These calculated values have been blurred a little, so none is exact

approximate r2SCAN meta-GGA predicts that Zr migration by the interstitial mechanism in HfO2 in Pca21 (polar orthorhombic, charge +2, unpaired electrons: 2) (remark: The search reached its limit of time before it had tried every likely hop, so a lower path is likelier than usual; r2SCAN's barrier changed by +0.51 eV from the smaller supercell to the larger, so it may not be converged in the cell's size; If the spin changes on the way, to 0 unpaired electrons, the barrier in r2SCAN could be as low as 2.00 eV; If the spin changes on the way, to 0 unpaired electrons, the barrier in HSE06 could be as low as 2.05 eV) has a ΔEm for migration in the (0 1 0) plane of 2.49 eV.